Estimated by a model fitted to DFT

* strontium(10-11) [P6_3/mmc] on a magnesium silicon nitride (100) [Pna2_1] substrate: ML-r²SCAN+rVV10 (remark: this method failed a lab check: work of separation) work of separation 1.7 J/m²
* strontium nitride bromide (0001) [R-3m] on an yttrium tantalate (010) [P2/c] substrate: ML-r²SCAN+rVV10 work of separation 0.4 J/m²
* HfIr3(111) [Pm-3m] on a ScRh3(111) [Pm-3m] substrate: ML-r²SCAN+rVV10 work of separation 5.4 J/m²
* FeAl6(111) [Cmcm] on a sodium(110) [Im-3m] substrate: ML-r²SCAN+rVV10 work of separation 1 J/m²
* indium bismuthide (102) [P4/nmm] on a copper(111) [Fm-3m] substrate: ML-r²SCAN+rVV10 work of separation 1.5 J/m²
* Pnma Fe3C(110) on P4/mmm NbRu(110): ML-r²SCAN+rVV10 work of separation 4.4 J/m²
* Pm-3m YB6(110) on Fm-3m NaCl(110): ML-r²SCAN+rVV10 (remark: this method failed a lab check: work of separation) work of separation 1 J/m²
* TmTl(100) [Pm-3m] on a molybdenum mononitride (10-10) [P6_3mc] substrate: ML-r²SCAN+rVV10 work of separation 3.7 J/m²
* R-3m PdCoO2(01-12) on Fm-3m LaSb(100): ML-r²SCAN+rVV10 work of separation 1.8 J/m²
* V2B3(111) [Cmcm] on a tin(110) [I4_1/amd] substrate: ML-r²SCAN+rVV10 work of separation 2.2 J/m²
* technetium(0001) [P6_3/mmc] on a gadolinium scandate (110) [Pnma] substrate: ML-r²SCAN+rVV10 (remark: this method failed a lab check: work of separation) work of separation 1.6 J/m²
* niobium-germanium(111) [Pm-3n] on a Bi2Te2S(0001) [R-3m] substrate: ML-r²SCAN+rVV10 (remark: this method failed a lab check: work of separation) work of separation 2 J/m²
* tantalum monoboride (001) [Cmcm] on a Ti8C5(01-12) [R-3m] substrate: ML-r²SCAN+rVV10 work of separation 4.2 J/m²
* silver(001)–rock salt-type vanadium nitride (001) interface: ML-r²SCAN+rVV10 (remark: this method has passed no lab check, and failed one on pairs that react) work of separation 1.4 J/m²
* CaAg(010) [Cmcm] on an iron palladium (101) [P4/mmm] substrate: ML-r²SCAN+rVV10 work of separation 2.4 J/m²
* Pa-3 PdSb2(100) on P42/mnm IrO2(110): ML-r²SCAN+rVV10 work of separation 2.1 J/m²
* Fm-3m Pd(110) on P63/mmc Cd(0001): ML-r²SCAN+rVV10 work of separation 3.2 J/m²
* iron(100) [Im-3m] on a copper indium diselenide (101) [I-42d] substrate: ML-r²SCAN+rVV10 (remark: this method failed a lab check: work of separation) work of separation 1.8 J/m²
* HfIr3(111) [Pm-3m] on a platinum(111) [Fm-3m] substrate: ML-r²SCAN+rVV10 work of separation 5.4 J/m²
* Sr4P2O(001) [I4/mmm] on a gadolinium tantalate (11-1) [P2/c] substrate: ML-r²SCAN+rVV10 work of separation 0.8 J/m²
* TmAu(110) [Pm-3m] on an Y5Si3(10-10) [P6_3/mcm] substrate: ML-r²SCAN+rVV10 work of separation 2.5 J/m²
* platinum silicide (101) [Pnma] on a bismuth(01-12) [R-3m] substrate: ML-r²SCAN+rVV10 work of separation 1.4 J/m²
* tin(110) [I4_1/amd] on a lithium(110) [Im-3m] substrate: ML-r²SCAN+rVV10 work of separation 1.7 J/m²
* Pm-3m Ca3SnO(110) on Fm-3m Mg2Sn(110): ML-r²SCAN+rVV10 work of separation 1.2 J/m²